ErPt2Ir2 (space group P4/nmm, #129), neutral missing Pt atom (v_{Pt}), μ_Pt at the Pt-rich limit | ML-r²SCAN | E_form 1.25 eV
Ca7ScF16 (space group Fm-3m, #225), neutral missing F atom (v_{F}), μ_F at the F-rich limit | ML-r²SCAN | E_form 6.33 eV
zinc carbonate (space group R-3c, #167), neutral missing C atom (v_{C}), μ_C at the C-rich limit | ML-r2SCAN+U | E_form 7.55 eV
Hf5Zr5GaBN8 (space group P-4m2), neutral N vacancy, N-rich | ML-r²SCAN | E_form 2.79 eV